Machine-learning estimates, not calculations

4H-SiC [P63mc], substitutional N on the C site as a nearest neighbour of Cl occupying one C site by ML-HSE06 -> energy lowering upon pairing, Cl_C(0) + N_C(+1) → Cl_C–N_C(+1) 0.28 eV